To the reader: each result here is what a machine-learned model estimates the named functional would give, not a calculation or measurement. Some random noise has been added.

Checked the estimated HSE06 binding energy (positive if they attract) (between neutral defects) for the Ti_B-Li_B associate in c-boron nitride and got about 4.5 eV.
Question: For molybdenum at an interstitial site at an interface site in the Zn/Si(001) stack (remark: an idealized interface), what is the interface segregation energy (lowest-energy interface site minus semiconductor bulk site) in estimated r²SCAN? Answer: -1.01 eV.
With the estimated r2SCAN+rVV10 functional, the relaxed separation energy per unit area for an overlayer of Mo(110) on quartz-type SiO$_2$(0001) with an amount of fluorine equivalent to 3/4 ML at the buried interface (remark: this method failed a lab check: a work of adhesion's change between two substrates) works out to 0.3 J/m2.
Estimated binding energy E_b for neutral pair from neutral constituents (positive if bound) for a silver–chromium defect pair (Ag_Si–Cr_i) in zinc-blende SiGe (atomically ordered alloy) (estimated HSE06): 1.75 eV.
Method: estimated r²SCAN; property: relaxed work of separation (cost per unit area of detaching the film, with the impurity on the more favourable face); structure: the Cu(111)/Y$_2$O$_3$(110) junction incorporating 5.1 atoms/nm² of titanium (remark: not checked against measurements); value: 2.44 J/m2.
Estimated r²SCAN predicts the dopant segregation energy (best interface site relative to the semiconductor interior, negative if the interface is preferred) for the tin-on-Si substitution at the interface that Si(111) forms with TaCr$_2$ (relaxed from COD 1527318) (remark: an idealized interface) to be -0.1 eV.
The entry for Nb(110)/Ti-ended Ti$_2$AlN(0001) with titanium at an areal density of 9.2 nm^-2 between film and substrate (remark: this method has passed no lab check, and failed one on pairs that react) records the estimated r2SCAN+rVV10 relaxed work of separation as 3.86 J/m2.
Going by estimated HSE06, the E_b (energy released on pairing) for neutral defects for an O_Si-Bᵢ pair in zinc-blende SiGe (No. 216, an ordered alloy) should be 4.3 eV.
In estimated HSE06, the pairing energy for neutral pair from neutral constituents (positive means attraction) associated with a defect pair of substitutional Na on the B site and substitutional C on the N site in c-boron nitride is 0.7 eV.
For In on Si's site next to Re on Si's site in diamond cubic Si (Fd-3m), estimated HSE06 gives the E$_b$ (neutral pair from neutral constituents, positive = bound) as about -0.3 eV.
Estimated r²SCAN dopant segregation energy (best interface site relative to the semiconductor interior, negative if the interface is preferred) for a substitutional tellurium atom at the junction of BaSi$_6$ (relaxed from COD 8103027) and Si(001) (remark: an idealized interface): -2.54 eV.
The short answer is that the estimated HSE06 E_b (neutral pair from neutral constituents, energy cost of separating the pair) for Pd on Zn's site next to Si on Zn's site in wurtzite ZnO (P63mc) is about 1.99 eV.
For reference, the estimated r²SCAN interfacial segregation energy (energy at the preferred interface site, taking the semiconductor interior as zero) for an interstitial hafnium atom sitting between the a-Ta$_{0.8}$Zr$_{0.2}$O$_{2.4}$ film and the SiGe$_3$(001) surface (remark: an idealized interface; a learned potential made the glass) is -6.7 eV.
Applied to the Ti_i defect at the interface of Ge(111) with an overlayer of ZrSi (remark: an idealized interface), estimated r²SCAN gives the segregation energy as about -2.9 eV.
For Sb on Si's site next to interstitial Nb in zinc-blende SiGe (F-43m, an ordered alloy), the complex binding energy for neutral pair from neutral constituents (energy cost of separating the pair) at the estimated HSE06 level of theory is about -0.1 eV.
The predicted E_b (energy cost of separating the pair) for neutral pair from neutral constituents for the Re_Ga–Fe_In center in Ga1 In1 O4 Zn1 (P2/m, modeled as an ordered alloy), using estimated HSE06, is 0.91 eV.
This section concerns Ni(111) deposited over zirconium impurities at 5.3e14 cm⁻² on LaInO$_3$(100) (remark: not checked against measurements), whose relaxed adhesion energy (work per area to split the interface, minimized over which surface keeps the impurity) in estimated r²SCAN is 2.28 J/m2.
Turning to an extra aluminum atom on the monolayer directly beside a single molybdenum adatom in MoS$_2$ monolayer (remark: all defects neutral), the estimated HSE06 pair binding energy amounts to 0.7 eV.
